Output of a DFT surrogate for possibly hypothetical materials

* Cu6Ag2GeO6 in I2_13: ML-r²SCAN (remark: without LO-TO splitting) highest-frequency Γ mode without LO–TO splitting 751 1/cm
* LiInGeO4 in Pnma: ML-r²SCAN (remark: without LO-TO splitting) highest-frequency Γ mode without LO–TO splitting 844 1/cm
* Cs3K3CrCoO8 in P21/c: ML-r²SCAN+U (remark: without LO-TO splitting) highest-frequency Γ mode without LO–TO splitting 838 1/cm
* Rb3NbTeS3 in F-43m: ML-r²SCAN+rVV10 (remark: without LO-TO splitting) highest-frequency Γ mode without LO–TO splitting 428 1/cm
* Cu3IrTe2S2 in Fmm2: ML-r²SCAN (remark: without LO-TO splitting) highest-frequency Γ mode without LO–TO splitting 340 1/cm
* GaSCl7 in Pc: ML-HSEsol (remark: without LO-TO splitting) highest-frequency Γ mode without LO–TO splitting 521 1/cm
* K2Ti10Si3Ge3Se25 in P31m: ML-r²SCAN+rVV10 (remark: without LO-TO splitting) highest-frequency Γ mode without LO–TO splitting 466 1/cm
* ScOF in R-3m: ML-r²SCAN (remark: without LO-TO splitting) highest-frequency Γ mode without LO–TO splitting 591 1/cm